Surrogate-model predictions

ML-HSE06 predicts that substitutional Cu on the Zr site adjacent to substitutional Ge on the Zr site in monoclinic ZrO$_{2}$ (remark: shallow levels aren't counted) has a (-1/0) level relative to the valence band maximum of 0.98 eV.

ML-estimated HSE06 predicts that substitutional Ag adjacent to Ni in an interstitial position in Si-I has a binding energy E$_{b}$ (neutral pair from neutral constituents, positive = bound) of 0.8 eV.